compound & space group & method & unscreened plasma energy of free electrons [eV] \\
\hline
intermetallic AgGaSn5 & P4/mmm & ML-DFT-r2SCAN & 7.81 \\
intermetallic Mg2Pd2Ga3 & C2/m & ML-DFT-r2SCAN & 5.64 \\
intermetallic Y2Pt3 & C2/m & ML-DFT-r2SCAN & 3.53 \\
intermetallic Y4Sc5 & Fmmm & ML-DFT-r2SCAN & 2.19 \\
strontium zirconium silicide SrZrSi & C2/m & ML-DFT-r2SCAN & 2.17 \\
magnesium nickel carbide MgNi3C & Pm-3m & ML-DFT-r2SCAN & 3.77 \\
intermetallic Ca2Pt9In & P4/mmm & ML-DFT-r2SCAN & 4.26 \\
Cu2NbSi & P4/mmm & ML-DFT-r2SCAN & 4.59 \\
BiSnTi2Y2S & C2/m & ML-DFT-r2SCAN & 2.01 \\
Au10Cu2In21Al20Mn & I4mm & ML-DFT-r2SCAN & 4.92 \\
intermetallic La6Hf3Ni16Ag4 & R-3m & ML-DFT-r2SCAN & 2.31 \\
intermetallic NbWMo2 & Immm & ML-DFT-r2SCAN & 7.39 \\
intermetallic Pd3Cu4In2 & C2/m & ML-DFT-r2SCAN & 6.93 \\
MnPd4In & C2/m & ML-DFT-r2SCAN & 5.10 \\
intermetallic MgAg2ZnSn2 & P-3m1 & ML-DFT-r2SCAN & 6.85 \\
intermetallic TiSn & P4/nmm & ML-DFT-r2SCAN & 3.51 \\